At the ML-r²SCAN+rVV10 with HSE06 band edges level, orthorhombic AlInN2(110) [wurtzite (10-10)] on tetragonal Cu2ZnSnS4(100) shows a valence offset (film less substrate) of -1.23 eV.
According to ML-r²SCAN+rVV10 with HSE06 band edges, monoclinic HgCdO2(100) on orthorhombic Cu2CdGeS4(110) has a valence offset (film less substrate) of -0.93 eV.
At the ML-r²SCAN+rVV10 with HSE06 band edges level, rhombohedral RbSmO2(0001) on trigonal Pd3P2S8(0001) (remark: 4f levels left out) shows a valence offset (film less substrate) of 1.35 eV.
At the ML-r²SCAN+rVV10 with HSE06 band edges level, Fm-3m BaTe(100) on F-43m LiZnN(110) shows a valence offset (film less substrate) of -0.27 eV.
According to ML-r²SCAN+rVV10 with HSE06 band edges, orthorhombic Bi2O2S(021) on tetragonal WO3(001) has a valence offset (film less substrate) of 1.73 eV.
According to ML-r²SCAN+rVV10 with HSE06 band edges, F-43m InSb(110) on Pnma BaCO3(101) has a valence offset (film less substrate) of 2.96 eV.
At the ML-r²SCAN+rVV10 with HSE06 band edges level, Pnnm RuP2(010) on I41/a CaWO4(001) shows a valence offset (film less substrate) of 3.16 eV.
At the ML-r²SCAN+rVV10 with HSE06 band edges level, cubic BaS(100) on cubic SrTe(100) shows a valence offset (film less substrate) of -1.06 eV.